Estimates for ideal, clean interfaces

Compound; Functional; Work of separation [J/m²]
Fm-3m ZrN(100) on P63/mmc Ho(0001); ML-predicted r²SCAN+rVV10; 2.28